{"formula": "R-3 NaBiO3(0001) on P63/mmc K3P(0001)", "xc": "ML-r2SCAN+rVV10 with HSE06 band edges", "VBO (NaBiO3 relative to K3P) [eV]": -2.95}
{"formula": "P3121 AlPO4(10-10) on P-43m Cu3TaSe4(100)", "xc": "ML-r2SCAN+rVV10 with HSE06 band edges", "VBO (AlPO4 relative to Cu3TaSe4) [eV]": -5.24}
{"formula": "Sr3As4(010) with a TiO2(101) [I41/amd] overlayer", "xc": "ML-r2SCAN+rVV10 with HSE06 band edges", "VBO (TiO2 relative to Sr3As4) [eV]": -3.23}
{"formula": "ThOS(001) with a MgSe(100) overlayer", "xc": "ML-r2SCAN+rVV10 with HSE06 band edges", "VBO (MgSe relative to ThOS) [eV]": 0.86}